Learned estimates of DFT results for known or invented materials (not calculations)

NaYS2 [R-3m] by ML-HSE → optical dielectric constant 4.60
triclinic SrAlSn$_5$O$_2$N$_7$ [P1] by ML-HSE → optical dielectric constant 5.10
BeSiAs2 [I-42d] by ML-r²SCAN → electronic contribution to the dielectric constant from r2SCAN 9.6
triclinic Na$_{12}$Nb$_{16}$Tl$_3$CuO$_{48}$ [P$\bar{1}$] by ML-r²SCAN → electronic contribution to the dielectric constant from r2SCAN 4.44
cubic Ag$_3$PSe$_4$ [P$\bar{4}$3n] by ML-HSE → optical dielectric constant 7.31
triclinic Sr$_4$Ca$_3$LaAgTeS$_8$ [P$\bar{1}$] by ML-HSE → optical dielectric constant 4.94
orthorhombic CoHPO$_3$·H$_2$O [Pmn2$_1$] by ML-HSE → optical dielectric constant 2.67
tetragonal Ba$_4$ZrTi$_3$O$_{12}$ [I4mm] by ML-HSE → optical dielectric constant 4.82
Ga2S3 [P61] by ML-r2SCANh → optical dielectric constant 5.30
orthorhombic MnSn$_2$Te$_3$ [Pnma] by ML-r²SCAN → electronic contribution to the dielectric constant from r2SCAN 16.0
rhombohedral Ba$_7$HfTi$_6$O$_{21}$ [R3] by ML-HSE06, on the structure from r2SCAN → high-frequency dielectric constant (HSE06) 4.69
Bi4ThO12 [P-31m] by ML-r²SCAN → optical dielectric constant 5.21
monoclinic NaCaPO$_4$ [P2$_1$] by ML-HSE → optical dielectric constant 2.49
monoclinic LiYN$_2$H$_2$ [Cm] by ML-r²SCAN → electronic contribution to the dielectric constant from r2SCAN 4.33
Zn3Fe6Pt2O16 [Pmn21] by ML-HSE → optical dielectric constant 5.42
MnMg$_2$BaH$_8$ [P$\bar{3}$m1] by ML-HSE → optical dielectric constant 4.14